Estimates, from a fitted model

Columns: ML-estimated average atomic volume [Å³]; ML-estimated energy of formation [eV per atom]
Ag₂W₀.₉U₀.₁O₄: 14.46 -1.4
Th14FeH10S9Cl4: 19.07 -1.6